Estimates, from a fitted model

ML-estimated formation enthalpy [eV per atom]:
LuBr13: -0.64
Sr2MgO2F2 (space group I4/mmm, tetragonal): -3.55
Eu2S3: -2.18
K5Fe3F14: -2.86
MnRh6B3: -0.39
LuInCo: -0.37
K3DyCl6: -2.42
TiAl6O11: -3.39
CaCCl6: -1.30
S18O49: -1.21
Y2Lu: -0.10
TmFeSe3: -1.20
Zn2Si: -0.06
NbCo3: -0.15
Ga4CS4: -0.76
La3Ga2: -0.56